Surrogate-model predictions

Q: What does ML-estimated r²SCAN+rVV10 give for F-43m LiZnN(110) with a Pbca HfO2(010) overlayer?
A: The work of separation is 1.1 J/m².